Rough figures, taken from calculations and perturbed at random.

Q: What is the approximate r2SCAN+rVV10 with HSE06 band edges VBO (film relative to the substrate) for a film of α-CdP2 (100) on trigonal La2O3 (01-11)? A: 2.62 eV.
As for a bilayer with PtTeS on top of PtTeSe (remark: this method failed a lab check: barrier for holes), the VBO (bottom layer relative to the top layer) with approximate r2SCAN+rVV10 with HSE06 band edges comes out at 0.9 eV.
For the second variant of the Σ3 twist (110) copper grain boundary with a tight-site vacancy and an impurity S atom occupying interstice 3, approximate r2SCAN (VASP, on a learned potential's structure, grain ang: 13, mesh ang: 42, relaxed ang: 8) gives the E_seg per defect as about -0.73 eV.
In the case of 1L GaTe contacted by Re (0001), the work of adhesion W_adh for rigid separation from approximate r2SCAN+rVV10 is about 1.5 J m-2.
